These calculated values have been blurred a little, so none is exact.

Turning to Bi substituting for As or P at the In₀.₅Ga₀.₅P/GaAs(001) interface (0.78×10¹⁴ per cm²), the approximate r2SCAN change in band lineup (In₀.₅Ga₀.₅P minus GaAs) amounts to about 0.00 eV.
In this work, the 3D migration barrier for the N–vacancy pair moving on the O sublattice in rutile GeO₂ (q = +1) at the approximate HSE06 level is 2.8 eV.
The approximate r2SCAN+rVV10 prediction for the interfacial work of separation of molybdenum(110) deposited on magnesium silicon nitride (100) (β-NaFeO2 structure) (remark: this method failed its lab check) is 3.1 J/m2.
The entry for Al in place of Ga or In at the interface of In0.25Ga0.75N on GaN(0001) (0.71×10¹⁴ per cm²) records the approximate r2SCAN segregation energy from bulk GaN as about -0.1 eV.
Density functional theory with approximate r2SCAN+rVV10 with HSE06 band edges puts the n-type barrier height for the molybdenum(111)/single-layer WSSe (Se side down) contact (remark: this method failed a lab check: a barrier's change between two contacts, against spectra) at about 0.4 eV.
Next is palladium containing dissolved fluorine at 700 kelvin, where approximate r2SCAN puts the GB segregation energy at the energetically preferred site at -0.99 eV.
The table lists the approximate HSE06 charge-state transition level (0/−) referenced to the VBM for a defect pair of a C atom occupying an O lattice site and a Hf atom occupying a Si lattice site (CO–HfSi) in quartz (SiO₂) (P3₂21, trigonal) (remark: C_O–Hf_Si(-1) has rearranged away from the named sites) as about 4.24 eV.
Here the 3D migration barrier for Au migration by the interstitial mechanism in Sc2O3 (Ia-3, bixbyite, charge -1) (remark: In r2SCAN a form with the displaced host atom further from the guest, or the host further rearranged, lies up to 0.8 eV below the lowest compact form) is given by approximate HSE06 as about 1.5 eV.
For a defect pair of a N atom occupying an O lattice site and a Ta atom occupying a Hf lattice site (NO–TaHf) in ferroelectric orthorhombic HfO₂ (remark: some electrons of N_O–Ta_Hf(-3) may be the host's own), we find the approximate HSE06 charge-state transition level (−/3−) referenced to the VBM to be 5.74 eV.
Modelling interstitial Ge (Geᵢ) diffusion in AlN (q = 0) with approximate r2SCAN, one finds that the 3D migration energy Em (upper bound) is about 1.6 eV.
